Values estimated by a neural network for materials that may not exist (not calculations):

- BeZn3Se4 (P-43m), Er_Be center: ML-DFT-HSE06 (remark: further charges may be stable; 4f levels left out) charge-state transition level (+/0) referenced to the VBM 2.93 eV
- Sc2S3O10 (P21/c), N_O center: ML-r2SCAN with HSE06 band edges (remark: further charges may be stable) charge-state transition level (+/0) referenced to the VBM 1.55 eV
- Bi7Y2Sb7N16 (P21/c), N_Y center: ML-DFT-HSE06 (remark: further charges may be stable) charge-state transition level (+/0) referenced to the VBM 0.46 eV
- Cu6SnWS8 (F-43m), V on Sn's site: ML-DFT-HSE06 (remark: further charges may be stable) charge-state transition level (+/0) referenced to the VBM 0.19 eV
- NaScTi2O6 (R3), Sm on Na's site: ML-r2SCAN with HSE06 band edges (remark: further charges may be stable; 4f levels left out) charge-state transition level (+/0) referenced to the VBM 4.38 eV
- Ca3SiS4 (P63), Va_S center: ML-DFT-HSE06 (remark: further charges may be stable) charge-state transition level (+/0) referenced to the VBM 0.93 eV
- MgCs2Te2 (P-4m2), Ca_Mg center: ML-DFT-HSE06 (remark: further charges may be stable) charge-state transition level (+/0) referenced to the VBM 0.01 eV
- Cs2Te3 (Cmc21), F_Te center: ML-DFT-HSE06 (remark: further charges may be stable) charge-state transition level (+/0) referenced to the VBM 0.55 eV
- MgCs2Te3 (P2), Te_Mg center: ML-DFT-HSE06 (remark: further charges may be stable) charge-state transition level (+/0) referenced to the VBM 0.40 eV
- C7H6N2O5 (Cc), Va_N center: ML-r2SCAN+rVV10 with HSE06 band edges (remark: further charges may be stable) charge-state transition level (+/0) referenced to the VBM 0.73 eV
- BaSrS2O8 (P-3m1), Va_S center: ML-DFT-HSE06 (remark: further charges may be stable) charge-state transition level (+/0) referenced to the VBM 2.50 eV
- PbTe (Fm-3m), Te vacancy: ML-DFT-HSE06 (remark: further charges may be stable) charge-state transition level (+/0) referenced to the VBM 0.85 eV